Estimates, from a fitted model

Each compound, then its ML-estimated elastic constant C44 [GPa]
rhodium zinc oxide Rh₀.₂₁Zn₀.₇₉O₂: 39.6
Rb4ClF7: 6.8
strontium selenide Sr₀.₇₅Se₀.₂₅: 11.3
beryllium copper oxide Be₀.₁Cu₀.₉O: 26.1
Fe₀.₉Mn₀.₁ intermetallic: 120
zirconium scandium oxide Zr₀.₇₇Sc₀.₂₃O₁.₉₀₉₁: 80
Ir0.6Sn0.4O2: 102
Ni54Mo23Te23: 40.9
RuS₁.₇₆₄O₀.₁₉₆: 100
TiMnV intermetallic: 58
VGaO4: 50
Zn(WO₄)₂: 25.6
rubidium sodium tungsten oxide Rb₃NaW₂O₈: 14.5
thallium zinc fluoride TlZnF₃: 34.6